Estimates, from a fitted model

For each compound: ML-estimated band gap [eV]; ML-estimated highest optical mode frequency [cm⁻¹]; ML-estimated modulus of elasticity [GPa]; ML-estimated enthalpy of formation ΔH_f [eV/atom]
MgSiSb2: 1.36 360 57 -0.15
Rb1.54CuTi7O16: 2.28 930 147 -3.01
AsH8N4Cl: 4.90 3200 22.5 -0.20
Y2Be0.6Co1.4SiO7: 3.39 990 182 -3.08
RbTiAg3O4: 2.16 730 39.3 -1.46
Na2BaTe2: 2.97 160 35.1 -1.46
CsV2Te3: 0.41 230 35.3 -0.76
Nd2.98Sm0.02WCl3O6 (P6_3/m, #176): 3.57 750 127 -3.10
RbPb0.9Sn0.1I3: 1.74 120 17.6 -1.02
Cu0.59InMn0.41Te2: 1.21 190 42.5 -0.37
Sn0.4Te0.32Pb0.6Se0.68: 0.10 64 64 -0.43
Co(GeN)3: 1.52 730 214 -0.08
NaSn0.6Zn0.4P: 1.22 310 53 -0.41
Ag3SeBr: 0.83 200 31.4 -0.25
Sn0.96Bi0.04O2: 3.83 790 253 -1.97
Er2RbS7Sb: 2.16 400 45.8 -1.36